At the ML-r2SCAN+rVV10 with HSE06 band edges level, Fm-3m CaS(100) on I-42d CuInSe2(101) shows a valence band offset E$_v$(CaS) − E$_v$(CuInSe$_2$) of -0.84 eV.
According to ML-DFT-r2SCAN, the (100) surface of K4Si2Hg3As3P3 (space group P4/nmm) has a γ$_{surf}$ of 0.33 J m⁻².
According to ML-DFT-r2SCAN, a V$_{O}^{×}$ center in Ag$_2$CuP$_4$O$_{12}$ (space group P$\bar{1}$) (O-rich) has a formation energy E$_f$ of 3.50 eV.
According to ML-DFT-HSE06, ordered Na$_{0.5}$Li$_{0.5}$BC (space group P$\bar{3}$m1) has an ε$_∞$ of 7.82.
At the ML-DFT-HSE06 level, the (001) surface of YAg5Te4 (space group P-1) (from the bulk band edges) shows an ionization energy of 5.14 eV.
At the ML-DFT-r2SCAN level, Pd$_2$RhBa (space group Cm) shows an estimated electronic band gap of 0.00 eV.
At the ML-DFT-r2SCAN level, VTlK$_2$O$_4$ (space group Pmmn) shows an effective mass of a hole (m*$_h$) of 2.45 m0.
At the ML-r2SCAN+rVV10 level, a film of Rh(111) on Nb$_2$C(01$\bar{1}$1) (remark: this method failed a lab check) shows an interface separation energy of 4.76 J m⁻².
At the ML-r2SCAN+rVV10 with HSE06 band edges level, an O$_{i}$ center in TiO$_7$N$_2$ (space group P$\bar{3}$) (remark: further charges may be stable) shows a trap level E$_t$ − E$_v$ (0/1+) of 1.62 eV.
At the ML-DFT-r2SCAN level, ordered Sr$_{0.5}$Ca$_{0.5}$Zr$_2$Al$_2$O (space group Fm$\bar{3}$m) shows a formation energy of -1.22 eV atom⁻¹.
At the ML-r2SCAN on a learned potential's paths level, nitrogen vacancy (V$_{N}$) diffusion in ScTi$_2$N (space group P6$_3$/mmc) (path: the easiest) shows a diffusion energy barrier of 2.88 eV.
According to ML-DFT-r2SCAN, G-phase Al$_{16}$Ni$_7$Sc$_6$ has a modulus of elasticity in shear of 87 GPa.